# Surrogate-model predictions for materials that may not exist

[ML-RPBE] Sn2BiSbIr6Rh2 (R3m), (02-21) surface: DFT-RPBE adsorption energy E_ads of O = 0.83 eV
[ML-r2SCAN+rVV10] monoclinic Sr2CaTeO6 (#14), (11-2) surface: surface energy per unit area = 1.50 J/m²
[ML-hybrid DFT (HSE06)] Na2Ti3O7-type Li2Ti3O7, Ti on the O site (Ti_O) (remark: further charges may be stable): charge-state transition level (-/0) referenced to the VBM = 4.17 eV
[ML-r2SCAN+rVV10 with HSE06 band edges] rhombohedral PdCoO2(01-12)/trigonal SrMg2Sb2(10-11), lattice match 4 (remark: this method failed a lab check): Schottky barrier Φn = 1.00 eV
[ML-r2SCAN with hybrid band edges] amorphous Mg0.8Hf0.2O1.2 on 4H-SiC (remark: a learned potential made the glass; this method failed a lab check): electron barrier height = 0.18 eV
[ML-DFT (r2SCAN)] monoclinic Ag2In2OS3 (#5): ε(0) = 11.1
[ML-r2SCAN+rVV10 with HSE06 band edges] monolayer MoSe2 on TiSe2 (remark: this method failed a lab check): Schottky barrier Φn = 1.54 eV
[ML-DFT (r2SCAN)] crystalline VN/amorphous HfO2 (remark: a learned potential made the glass): rigid work of separation = 1.80 J/m²